Estimated by a model fitted to DFT

According to ML-estimated HSE06, the Li_Hf-Sn_Hf pair in monoclinic HfO2 (space group P21/c) has a defect-pair binding energy for Li_Hf(0) + Sn_Hf(0) → Li_Hf–Sn_Hf(0) of 0.25 eV.
According to ML-predicted HSE06, As on Si's site next to interstitial K in 4H-SiC (space group P63mc) (remark: shallow levels aren't counted) has a +2/0 ionization level above the VBM of 2.79 eV.